Values estimated by a neural network (not simulated directly).

1. MgSiN2 (Pna21), Mg migration by the interstitial mechanism, charge: 2, path: the easiest: ML-r2SCAN on a learned potential's paths migration barrier 0.47 eV
2. Mg4TeSe3 (P-43m), Mg migration by the vacancy mechanism, charge: 2, path: the easiest: ML-HSE06 on a learned potential's paths migration barrier 0.72 eV
3. orthorhombic perovskite NdTiO3, interstitial O diffusion, ion charge: -2, path: the easiest: ML-HSE06 on a learned potential's paths migration barrier 0.26 eV
4. tetragonal Nb1 Sb1 Ta2 (P42/mmc), vacancy-mediated Nb self-diffusion, path: the easiest: ML-r2SCAN on a learned potential's paths migration barrier 2.20 eV